Machine-learning estimates, not calculations

| formula | space group | system | theory | remark | result |
|---|---|---|---|---|---|
| Si | - | lithium interstitial adjacent to the copper interstitial (Li_i–Cu_i) | ML-DFT-HSE06 | shallow levels aren't counted | ε(2+/1+) − Ev 0.6 eV |
| ferroelectric orthorhombic HfO2 | - | zirconium on the hafnium site adjacent to arsenic on the oxygen site (Zr_Hf–As_O) | ML-predicted DFT-HSE06 | shallow levels aren't counted | ε(5+/3+) − Ev 1.67 eV |
| ceria (CeO2) | Fm-3m | lanthanum on the cerium site adjacent to beryllium on the cerium site (La_Ce–Be_Ce) | ML-estimated DFT-HSE06 | shallow levels aren't counted | ε(0/1-) − Ev 0.98 eV |
| 3C-CSi | F-43m | selenium on the carbon site adjacent to nitrogen on the carbon site (Se_C–N_C) | ML-predicted DFT-HSE06 | shallow levels aren't counted | ε(2+/1+) − Ev 1.88 eV |
| beta-Ga2O3 | C2/m | Al on Ga's site next to interstitial N | ML-predicted DFT-HSE06 | shallow levels aren't counted | ε(0/1-) − Ev 2.82 eV |
| 2H-Se2W | - | iron interstitial adjacent to the iron interstitial (Fe_i–Fe_i) | estimated DFT-HSE06 | shallow levels aren't counted | ε(2+/1+) − Ev 0.95 eV |
| β-N4Si3 | P63/m | tin on the silicon site adjacent to aluminum on the silicon site (Sn_Si–Al_Si) | ML-predicted DFT-HSE06 | shallow levels aren't counted | ε(0/1-) − Ev 0.68 eV |
| OZn | - | fluorine on the oxygen site adjacent to arsenic on the oxygen site (F_O–As_O) | estimated DFT-HSE06 | shallow levels aren't counted | ε(1+/0) − Ev 1.17 eV |